* Sc2Cu3Ga4 [Fmmm], (001) surface: ML-DFT (r2SCAN) adsorption energy of S by r2SCAN -2.46 eV
* tungsten silicon oxide glass (W0.65Si0.35O2.65): ML-DFT (r2SCAN) (remark: a learned potential made the glass) static dielectric constant 7.7